Estimates, from a fitted model

Just to confirm, the room-temperature ML-estimated resistivity of rhombohedral Zr2Te2P (space group #166) is 120 μΩ cm.